Crystal & Symmetry & System & Functional & Remark & Result \\
\hline
amorphous (In$_2$O$_3$)$_{0.471}$(GeO$_2$)$_{0.324}$(SnO$_2$)$_{0.206}$ & - & - & ML-r²SCAN+rVV10 & a learned potential made the glass & formation energy -1.8 eV/atom \\
amorphous Si$_{0.77}$B$_{0.23}$O$_{1.747}$N$_{0.092}$ & - & - & ML-r²SCAN+rVV10 & a learned potential made the glass & Young's modulus 59 GPa \\
amorphous (ZnO)$_{0.66}$(SiO$_2$)$_{0.34}$ & - & - & ML-r²SCAN+rVV10 & a learned potential made the glass & formation energy -2.2 eV/atom \\
amorphous W$_6$Ge$_{36}$Se$_{58}$ (at.%) & - & - & ML-r²SCAN+rVV10 & a learned potential made the glass & density 4.7 g/cm³ \\
YTiGeIrAu$_6$ & Cmc2$_1$, orthorhombic & - & ML-r²SCAN & - & predicted band gap 0.0 eV \\
Ti$_9$In$_6$Mo$_{21}$W$_2$ & R3m, rhombohedral & - & ML-r²SCAN & - & plasma frequency 2.9 eV \\
amorphous Ti$_{24}$Ga$_{16}$Te$_{60}$ (at.%) & - & - & ML-r²SCAN+rVV10 & a learned potential made the glass & density 5.3 g/cm³ \\
Pt$_3$Ru on a-HfO$_2$, with 4.5 interfacial O atoms per nm² & - & - & ML-r²SCAN & a learned potential made the glass; this method failed a lab check & effective work function 5.7 eV \\
CaIr$_2$P$_2$ & I4/mmm, tetragonal & neutral Ir vacancy defect, Ir-rich limit & ML-r²SCAN & - & formation energy 0.3 eV \\
a-TaO$_{1.52}$N$_{0.65}$ on a monolayer WSe$_2$ substrate & - & - & ML-r²SCAN with hybrid band edges & a learned potential made the glass; this method failed a lab check & electron barrier 0.0 eV \\
film of PtIn$_2$ on GaN (0001) & - & - & ML-r²SCAN & - & interface energy 1.8 J/m² \\
Br2Ni3PtP4 & P-4m2 & - & ML-HSE & - & predicted band gap 0.0 eV \\